## mercury cadmium telluride (Hg$_4$CdTe$_5$) (I$\bar{4}$), (130) surface plane
ML-r2SCAN+rVV10 results
WF: 4.91 eV

## Y$_3$Ag$_2$Bi intermetallic (P$\bar{3}$m1), (01$\bar{1}$1) surface plane
ML-r2SCAN+rVV10 results
WF: 3.24 eV

## Au1 Ni4 Si1 Ta3(001) surface (P4mm)
ML-r²SCAN results
WF: 4.86 eV

## zirconium manganese carbide (ZrMnC) (P$\bar{6}$2m), (21$\bar{3}$0) surface plane
ML-r2SCAN+rVV10 results
WF: 3.57 eV

## Sc5Bi4Se (Immm), (001) surface
ML-r²SCAN results
WF: 3.74 eV

## RhPt$_4$Au$_3$ intermetallic (P4/mmm), (102) surface plane
ML-r²SCAN results
WF: 5.37 eV

## Zr3V8C7 (P-3m1), (10-14) surface
ML-r²SCAN results
WF: 3.87 eV

## tantalum iron silicide (TaFe$_2$Si$_2$) (P4/mbm), (201) surface plane
ML-r²SCAN results
WF: 4.64 eV